{"formula": "triclinic NiHg2B5H17", "sg": "P1", "xc": "ML-r²SCAN", "estimated band gap [eV]": 2.16}
{"formula": "InP/Hg0.1875Zn0.0625Cd0.3125Mg0.4375S0.75Se0.25 on GaAs(001)", "xc": "ML-HSE06 + spin-orbit coupling", "remark": "this method failed a lab check", "hole barrier from the first layer into the second [eV]": 1.02}